Estimates from a network trained on simulations (not simulated directly)

When ZrPdZn2 [Cmcm] is calculated with ML-DFT (r2SCAN), the elastic stiffness C44 is 49.4 GPa.